Machine-learning estimates, not calculations

At the ML-HSE06 level, a complex of a substitutional Be dopant and Fe at an interstitial site (Be$_\text{C}$–Fe$_\text{i}$) in diamond (carbon) shows a binding energy (positive if they attract) (Be_C(-1) + Fe_i(+1) → Be_C–Fe_i(0)) of 4.21 eV.

According to ML-estimated HSE06, a complex of a Mg dopant on a Zr site and a Sn dopant on a Zr site (Mg$_\text{Zr}$–Sn$_\text{Zr}$) in monoclinic zirconia (space group #14) has a binding energy (positive if they attract) (Fermi level at mid-gap) of 0.12 eV.

At the estimated HSE06 level, a complex of a Ca dopant on a Zn site and Be at an interstitial site (Ca$_\text{Zn}$–Be$_\text{i}$) in zinc-blende ZnSe (remark: shallow levels aren't counted) shows a transition level above valence band (+2/0) of 2.07 eV.

At the estimated r2SCAN level, interstitial B diffusion in bixbyite yttrium oxide (space group #206) (q = +3) shows a migration barrier of 2.06 eV.

According to estimated HSE06, a vacancy of O next to interstitial Cu in alpha-Al2O3 (space group R-3c) (remark: shallow levels aren't counted) has a transition level above valence band (0/-1) of 6.95 eV.

At the surrogate HSE06 level, a complex of a B dopant on a Zn site and vanadium at an interstitial site in cubic zinc telluride shows a binding energy (positive if they attract) (B_Zn(+1) + vanadium_i(0) → B_Zn–vanadium_i(+1)) of 0.48 eV.

According to surrogate HSE06, interstitial Pt diffusion in zinc-blende gallium antimonide (space group #216) (q = 0) has a migration barrier of 0.54 eV.

At the ML-estimated HSE06 level, a complex of a Hf dopant on a La site and a W dopant on a La site (Hf$_\text{La}$–W$_\text{La}$) in hexagonal lanthanum oxide (space group #164) (remark: shallow levels aren't counted) shows a transition level below conduction band (-3/-4) of 0.24 eV.

According to surrogate HSE06, In on Si's site next to Y on Si's site in Si2N2O (space group Cmc21) has a binding energy (positive if they attract) (between neutral defects) of 0.61 eV.

At the ML-predicted HSE06 level, Ca on Sc's site next to a vacancy of Sc in cubic Sc2O3 (space group Ia-3) (remark: shallow levels aren't counted) shows a transition level above valence band (-2/-4) of 2.15 eV.

According to estimated r2SCAN, H migration by the interstitial mechanism in SnO2 (space group P42/mnm) (rutile, charge -1) has a migration barrier of 0.68 eV.

According to ML-estimated HSE06, Mg on Ga's site next to interstitial C in β-Ga2O3 (space group C2/m) (remark: shallow levels aren't counted) has a transition level above valence band (+1/0) of 2.86 eV.